Within ML-DFT-HSE06, AuYSe₂(201) surface in Pbcm (from the bulk band edges) is found to have an E_vac − E_VBM of 5.82 eV. lithium tetrafluoroantimonate (LiSbF₄) in I4₁/a was studied in ML-DFT-r2SCAN, where its high-frequency relative permittivity equals 2.70. Within ML-DFT-r2SCAN, Os₃Zr deposited on HfO₂ (remark: a learned potential made the glass) is found to have a work of separation with slabs frozen at the interface geometry of 3.24 J/m2. Tl₂SeS₂(010) surface in Cmc2₁ was studied in ML-DFT-r2SCAN, where its surface formation energy equals 0.17 J/m2. Within ML-r2SCAN+rVV10, ZnN₂S₂ in P2₁2₁2₁ is found to have a me* of 2.72 mₑ. The (010) surface of Pb2In2Si2O9 in Pna21 (from the bulk band edges) was studied in ML-DFT-r2SCAN, where its E_vac − E_VBM equals 6.80 eV. Sc₁₀H₂Se₇O in Pmmn was studied in ML-DFT-r2SCAN, where its formation energy per atom equals -1.74 eV/atom. TiIrGa in Cmcm was studied in ML-DFT-r2SCAN, where its formation energy per atom equals -0.79 eV/atom. Within ML-r2SCAN with HSE06's shift, non-crystalline SiO₂/ZrO₂/TiO₂-doped HfO₂ (18 mol% SiO₂, 3 mol% ZrO₂ and 3 mol% TiO₂) (remark: a learned potential made the glass; this method failed a lab check) is found to have a predicted Tauc-plot optical bandgap of 4.86 eV. In₃Pt deposited on SiO₂ was studied in ML-DFT-r2SCAN (remark: a learned potential made the glass), where its work of separation with slabs frozen at the interface geometry equals 0.07 J/m2. A neutral Sr-site vacancy in SrMgS₂O₈ in R3̄ (strontium chemical potential at its upper limit) was studied in ML-DFT-r2SCAN, where its formation energy equals 12.16 eV. Within ML-DFT-r2SCAN, AuMg on amorphous HfO2 (remark: a learned potential made the glass) is found to have a work of separation with slabs frozen at the interface geometry of 2.03 J/m2. Within an ML model of a dielectric-dependent hybrid+SOC, the AgNbO₃/KNbₓSb₁₋ₓO₃ (x = 0.5) heterojunction on PbHf₀.₂₅Ti₀.₇₅O₃(001) (remark: this method failed a lab check) is found to have a hole barrier from the first layer into the second layer of 1.13 eV. Within ML-r2SCAN+rVV10, the Hg–Rb antisite pair in HgRb₆O₂ in P3̄1m (charge: 0) is found to have a formation energy of a close antisite pair of 1.08 eV. An Y-site vacancy in InYSrCl₆ in P3̄1c (at the allowed chemical potentials that minimize its formation energy) was studied in ML-r2SCAN+rVV10 with HSE06 band edges (remark: further charges may be stable), where its defect formation energy at mid-gap equals 0.25 eV. Within ML-r2SCAN+U and HSE06, AsCrO₃ in P2₁/c is found to have a high-frequency relative permittivity of 4.11. Within ML-r2SCAN+rVV10 with HSE06 band edges, Cmcm CaAg(010) on P63mc BeO(0001)A (remark: this method failed a lab check) is found to have a Schottky barrier to the conduction band of 3.82 eV. Within ML-r2SCAN+rVV10, ZrCuAgTe₃(201̄) surface in C2/m (from the bulk band edges) is found to have an E_vac − E_VBM of 4.85 eV. The (0001) surface of SrSiO3 in R-3 was studied in an ML model of the study of adsorption in HSE06+D4 (starting from r2SCAN's structures), where its HSE06-D4 adsorption energy of CO equals -0.45 eV. Within ML-r2SCAN with HSE06's shift, amorphous Ga52Pb48 oxide (remark: a learned potential made the glass; this method failed a lab check) is found to have a predicted Tauc-plot optical bandgap of 3.10 eV. Within ML-r2SCAN+U and HSE06, CdCaCrAsO6 in Pc is found to have a static dielectric constant κ of 17.1. amorphous Se68Ta26La6 oxynitride with 37% N was studied in ML-DFT-r2SCAN (remark: a learned potential made the glass), where its ΔEf equals -1.54 eV/atom. Rh₃Mo₃PuLa in C2/m was studied in ML-DFT-r2SCAN, where its predicted VBM–CBM gap equals 0.00 eV. Within ML-DFT-r2SCAN, CsMg₂BF₈ in P2₁/m is found to have a B0 of 33.8 GPa. K3Na9(BO3)4 in Cm was studied in ML-DFT-r2SCAN, where its rigidity modulus equals 22.9 GPa. Mg₃Y₅ in R3 was studied in ML-DFT-r2SCAN, where its formation energy per atom equals -0.02 eV/atom. Pd₂GaAl₃Mg₅Tb₂Ba₂ in P3 was studied in ML-DFT-r2SCAN, where its Drude plasma energy ħΩ_p equals 2.83 eV. Hf₄BaTe₈(112̄3) surface in R3̄m was studied in ML-r2SCAN+rVV10, where its E_vac − EF equals 4.00 eV. Within ML-r2SCAN+U, Pt₂NiZn₅O₈ in P4/m is found to have a predicted VBM–CBM gap of 0.91 eV. CeO₂ (110) [Fm3̄m] on Ba₃V₂O₈ (011̄2) [R3̄m] was studied in ML-r2SCAN+rVV10 (remark: this method failed a lab check), where its W_sep equals 1.08 J/m2. Ag₂CuZn₃Sc₆ in R3̄ was studied in ML-DFT-r2SCAN, where its B0 equals 86 GPa. MgAl₂O₄ (100) [Fd3̄m] on PbTi₃O₇ (100) [P2₁/m] was studied in ML-r2SCAN+rVV10 (remark: this method failed a lab check), where its W_sep equals 1.81 J/m2.